## amorphous W73Ba27 oxide
ML-r2SCAN+rVV10 results
remark: a learned potential made the glass
density: 5.78 g/cm³

## amorphous Ge46Sb12Te37Se5
ML-r2SCAN+rVV10 results
remark: a learned potential made the glass
density: 5.52 g/cm³

## melt-quenched amorphous silicon zirconium oxynitride (Si0.85Zr0.15O1.53N0.313)
ML-r2SCAN+rVV10 results
remark: a learned potential made the glass
density: 2.80 g/cm³

## melt-quenched amorphous Se0.51Ti0.25Ge0.24
ML-r2SCAN+rVV10 results
remark: a learned potential made the glass
density: 4.62 g/cm³

## melt-quenched amorphous Hf0.48Te0.38Sb0.08Ge0.06
ML-r2SCAN+rVV10 results
remark: a learned potential made the glass
density: 9.64 g/cm³

## melt-quenched amorphous Se0.39S0.35As0.26
ML-r2SCAN+rVV10 results
remark: a learned potential made the glass
density: 3.60 g/cm³

## melt-quenched amorphous Nb0.49Bi0.42Si0.09O2.04
ML-r2SCAN+rVV10 results
remark: a learned potential made the glass
density: 6.06 g/cm³

## a-Fe0.44W0.39Ta0.13Mo0.04
ML-DFT-r2SCAN results
remark: a learned potential made the glass
density: 14.39 g/cm³

## melt-quenched amorphous hafnium zirconium niobium silicon oxynitride (Hf0.4Zr0.36Nb0.13Si0.11O1.553N0.341)
ML-r2SCAN+rVV10 results
remark: a learned potential made the glass
density: 6.85 g/cm³

## amorphous As56Ge6Te38
ML-r2SCAN+rVV10 results
remark: a learned potential made the glass
density: 5.20 g/cm³

## melt-quenched amorphous Ti0.66Nb0.32Ta0.02O2.17
ML-r2SCAN+rVV10 results
remark: a learned potential made the glass
density: 4.26 g/cm³

## melt-quenched amorphous Ga0.85Sn0.15Ox
ML-r2SCAN+rVV10 results
remark: a learned potential made the glass
density: 5.55 g/cm³